At the ML-r2SCAN+rVV10 with HSE06 band edges level, a tetragonal KN3(112)/rhombohedral Ga2O3(0001) heterostructure shows a hole barrier from the film into the substrate of 0.70 eV.
At the ML-r2SCAN+rVV10 with HSE06 band edges level, an orthorhombic SnWO4(100)/cubic BaF2(110) heterostructure shows a hole barrier from the film into the substrate of 3.46 eV.
At the ML-r2SCAN+rVV10 with HSE06 band edges level, a tetragonal LaOBr(001)/tetragonal LaOF(001) heterostructure shows a hole barrier from the film into the substrate of -0.28 eV.
At the ML-r2SCAN+rVV10 with HSE06 band edges level, Fm-3m K2Se(111) on Pna21 MgSiN2(100) shows a hole barrier from the film into the substrate of 0.64 eV.
According to ML-r2SCAN+rVV10 with HSE06 band edges, a rhombohedral Sb2Te3(0001)/hexagonal CdS(11-20) heterostructure has a hole barrier from the film into the substrate of 1.41 eV.
According to ML-r2SCAN+rVV10 with HSE06 band edges, a cubic HoAuSn(110)/hexagonal WSe2(0001) heterostructure (remark: 4f levels left out) has a hole barrier from the film into the substrate of 1.04 eV.
According to ML-r2SCAN+rVV10 with HSE06 band edges, a tetragonal LaOF(100)/cubic GaP(111)B heterostructure has a hole barrier from the film into the substrate of -2.80 eV.
According to ML-r2SCAN+rVV10 with HSE06 band edges, a cubic TaRuSb(100)/Pt2ZrTiO6(110) (I4mm) [perovskite (100)] heterostructure has a hole barrier from the film into the substrate of 0.78 eV.
According to ML-r2SCAN+rVV10 with HSE06 band edges, a cubic NdPdBi(110)/hexagonal CdS(0001)A heterostructure (remark: 4f levels left out) has a hole barrier from the film into the substrate of 2.10 eV.
At the ML-r2SCAN+rVV10 with HSE06 band edges level, a cubic LiBr(100)/orthorhombic Al4CO4(110) heterostructure shows a hole barrier from the film into the substrate of -0.15 eV.
At the ML-r2SCAN+rVV10 with HSE06 band edges level, an orthorhombic LaGaO3(110)/tetragonal Ca4P2O(001) heterostructure shows a hole barrier from the film into the substrate of -3.43 eV.
According to ML-r2SCAN+rVV10 with HSE06 band edges, Cmc21 SrBi2Ta2O9(100) on F-43m AlAs(100), fit 2 has a hole barrier from the film into the substrate of -2.39 eV.